Approximate values from a learned model for known or invented materials

compound; space group; case; method; remark; result
Sc3In on InAlP2(110); -; -; ML-r2SCAN meta-GGA; -; specific interfacial energy -1.37 J m⁻²
Os3Bi2; R32; -; ML-r2SCAN meta-GGA; -; bulk resistivity at room temperature 87 micro-ohm cm
FeAl on a 3C-SiC(001) substrate; -; -; ML-r2SCAN meta-GGA; -; specific interfacial energy 2.05 J m⁻²
ZnTeSe₂; I4̄3m; -; ML-r²SCAN+rVV10; -; estimated bandgap energy 0.99 eV
LaAgMo2O8; P-1; at 300 K; ML-r2SCAN meta-GGA; -; lattice thermal conductivity κ_pure of isotopically pure material 1.15 W/(m K)
K(110)/NaCl(110) (rock salt type) interface; -; -; ML-r²SCAN+rVV10 with HSE06 band edges; -; Schottky barrier height for electrons 0.96 eV
TlNaO2; R-3m; -; ML-r2SCAN meta-GGA; -; elastic shear modulus 43.8 GPa
Os₃Ni gate electrode on SiO₂; -; -; ML-r2SCAN meta-GGA; "a learned potential made the glass; this method failed a lab check"; Φ_m,eff 4.51 eV